Surrogate-model predictions

| Formula | Space group | Case | Functional | Remark | Result |
|---|---|---|---|---|---|
| wurtzite GaN | - | one Be atom in place of a host Ga atom next to interstitial O | estimated HSE06 | shallow levels aren't counted | thermodynamic +1/0 level above the valence band 0.61 eV |
| monoclinic HfO2 | P21/c | Ba on Hf's site next to P on Hf's site | surrogate HSE06 | shallow levels aren't counted | +2/+1 level relative to the VBM 0.5 eV |